compound  space group  theory  result
CsAgO(110) covered by Bi2TeO6(010)  -  ML-r2SCAN+rVV10 with HSE06 band edges  E_v(Bi2TeO6) - E_v(CsAgO) -1.22 eV
AgInBi4Te8  C2  ML-r2SCAN+rVV10  ΔE_f -0.23 eV per atom
CuZn(110)–monolayer antimonene interface  -  ML-r2SCAN+rVV10  rigid work of separation 0.89 J/m²
rhombohedral LuCo(CO3)2  R-3  ML-r2SCAN+U and PBEsol+U  low-frequency dielectric constant 10.0
trigonal Sr3TeAs2Pd3S10 (0001) surface  P-3m1  ML-r2SCAN+rVV10  surface energy 0.25 J/m²
Ta2Rh  Pbam  ML-DFT-r2SCAN  ΔE_f -0.36 eV per atom
Bi2GeTe4(0001) covered by triclinic HfZrO4(101) [baddeleyite (-101)]  -  ML-r2SCAN+rVV10 with HSE06 band edges  E_v(HfZrO4) - E_v(Bi2GeTe4) -2.30 eV
tetragonal lanthanum actinium nitride (LaAc4N5)  I4  ML-DFT-r2SCAN  m_h* 0.75 m_e